Machine-learning estimates, not calculations

ML-predicted HSE06 run on β-gallium sesquioxide, silicon-nitrogen pair (Si_Ga–N_i) finished: binding energy of the complex for neutral pair from neutral constituents (energy released on pairing) = 1.99 eV
ML-estimated HSE06 run on ordered crystalline indium gallium zinc oxide in P2/m, interstitial tantalum diffusion, triply positive finished: migration barrier = 1.58 eV
ML-predicted HSE06 run on 4H-carborundum, nickel atom occupying a carbon lattice site neighboring a vanadium atom occupying a silicon lattice site finished: binding energy of the complex for Ni_C^+ + vanadium_Si^0 -> (Ni_C–vanadium_Si)^+ (energy released on pairing) = 1.65 eV
ML-estimated HSE06 run on zinc-blende SiGe in F-43m, boron-zinc pair (BSi–ZnGe), an ordered alloy finished: binding energy of the complex for neutral pair from neutral constituents (energy released on pairing) = -0.23 eV
ML-HSE06 run on gallium monoarsenide, gallium-manganese pair (Ga_As–Mn_i) (remark: shallow levels aren't counted) finished: (+/0) defect level above the top of the valence band = 0.31 eV
estimated r2SCAN run on orthorhombic nickel monosilicide in Pnma, migration of the Sn_Si–V_Si pair finished: migration barrier = 1.98 eV
estimated HSE06 run on m-hafnium(IV) oxide, nitrogen-sodium pair (NO–NaHf) (remark: shallow levels aren't counted) finished: (0/-) defect level above the top of the valence band = 2.28 eV
surrogate HSE06 run on cuprite (red copper oxide), sulfur-vacancy pair (SO–VCu) finished: binding energy of the complex for S_O^0 + V_Cu^0 -> (S_O–V_Cu)^0 (energy released on pairing) = 1.34 eV
ML-estimated HSE06 run on gallium mononitride, silicon-vacancy pair (SiGa–VGa) finished: binding energy of the complex for Si_Ga^+ + V_Ga^3- -> (Si_Ga–V_Ga)^2- (energy released on pairing) = 1.57 eV
ML-estimated r2SCAN run on bulk 2H-tungsten(IV) sulfide in P6_3/mmc, interstitial lanthanum diffusion, triply positive finished: migration barrier = 1.5 eV
ML-estimated HSE06 run on h-boron nitride in P6_3/mmc, phosphorus-hydrogen pair (P_B–H_i) finished: binding energy of the complex for P_B^0 + H_i^- -> (P_B–H_i)^- (energy released on pairing) = 1.3 eV
surrogate HSE06 run on wurtzite AlN in P63mc, Ga on Al's site next to Na on Al's site finished: binding energy of the complex for neutral pair from neutral constituents (energy released on pairing) = 0.07 eV
estimated HSE06 run on rutile SnO2 in P42/mnm, C on O's site next to N on O's site finished: binding energy of the complex for EF = Ev + Eg/2 (energy released on pairing) = 2.97 eV
estimated r2SCAN run on Si in Fd-3m, Hf migration by the vacancy mechanism, diamond-cubic, on Si's site, paired with a vacancy of Si, charge -2 finished: migration barrier = 2.17 eV
ML-predicted HSE06 run on quartz (silicon(IV) oxide) in P3_221, boron-copper pair (BSi–CuSi) (remark: shallow levels aren't counted) finished: (2-/3-) defect level above the top of the valence band = 4.61 eV
estimated HSE06 run on zinc-blende InP in F-43m, Na on In's site next to Se on P's site finished: binding energy of the complex for Na_In^- + Se_P^+ -> (Na_In–Se_P)^0 (energy released on pairing) = 0.78 eV
ML-estimated HSE06 run on diamond-cubic Ge in Fd-3m, Be on Ge's site next to interstitial H finished: binding energy of the complex for Be_Ge^2- + H_i^+ -> (Be_Ge–H_i)^- (energy released on pairing) = 1.12 eV
ML-predicted HSE06 run on beta-trisilicon tetranitride, bromine-oxygen pair (BrN–ON) finished: binding energy of the complex for Br_N^0 + O_N^- -> (Br_N–O_N)^- (energy released on pairing) = 1.13 eV
ML-estimated r2SCAN run on gallium monophosphide, interstitial zirconium diffusion, doubly positive finished: migration barrier = 1.75 eV
ML-predicted HSE06 run on zinc telluride, tantalum-chromium pair (Ta_Zn–Cr_i) (remark: shallow levels aren't counted) finished: (+/0) defect level above the top of the valence band = 1.61 eV
ML-predicted HSE06 run on baddeleyite (zirconium(IV) oxide), aluminum atom occupying a zirconium lattice site neighboring a vanadium interstitial finished: binding energy of the complex for Al_Zr^- + vanadium_i^0 -> (Al_Zr–vanadium_i)^- (energy released on pairing) = 0.65 eV
surrogate r2SCAN run on rhombohedral yttrium oxide fluoride in R-3m, interstitial hafnium diffusion, doubly positive finished: migration barrier = 2.02 eV
estimated HSE06 run on alpha-Al2O3 in R-3c, Zn on Al's site next to interstitial O finished: binding energy of the complex for Zn_Al^- + O_i^+ -> (Zn_Al–O_i)^0 (energy released on pairing) = 0.95 eV
estimated HSE06 run on rhombohedral perovskite lanthanum aluminium oxide, cadmium-molybdenum pair (CdLa–MoAl) (remark: shallow levels aren't counted) finished: (0/-) defect level above the top of the valence band = 4.15 eV
surrogate HSE06 run on cubic yttrium sesquioxide, barium-scandium pair (BaY–ScY) finished: binding energy of the complex for Ba_Y^0 + Sc_Y^0 -> (Ba_Y–Sc_Y)^0 (energy released on pairing) = 0.46 eV
surrogate HSE06 run on cubic Sc2O3 in Ia-3, O on Sc's site next to P on O's site finished: binding energy of the complex for neutral pair from neutral constituents (energy released on pairing) = 3.5 eV
ML-estimated HSE06 run on cubic diamond (carbon), magnesium-potassium pair (Mg_C–K_i) (remark: shallow levels aren't counted) finished: (+/0) defect level above the top of the valence band = 1.76 eV
estimated r2SCAN run on magnesium monoxide, migration of the I_O–V_O pair, singly positive finished: migration barrier = 4.48 eV
ML-predicted HSE06 run on hafnium(IV) silicate in I4_1/amd, scandium-yttrium pair (ScHf–YHf) finished: binding energy of the complex for Sc_Hf^0 + Y_Hf^0 -> (Sc_Hf–Y_Hf)^0 (energy released on pairing) = 0.37 eV
ML-estimated HSE06 run on LiTaO3 in R3c, Mn migration by the interstitial mechanism, rhombohedral, charge +3 finished: migration barrier = 2.03 eV
estimated HSE06 run on fluorite ceric oxide, vacancy-manganese pair (V_O–Mn_i) finished: binding energy of the complex for V_O^0 + Mn_i^0 -> (V_O–Mn_i)^0 (energy released on pairing) = 0.95 eV
ML-estimated HSE06 run on tetragonal germanium(IV) oxide, aluminum-cobalt pair (Al_Ge–Co_i) finished: binding energy of the complex for Al_Ge^- + Co_i^2+ -> (Al_Ge–Co_i)^+ (energy released on pairing) = 1.1 eV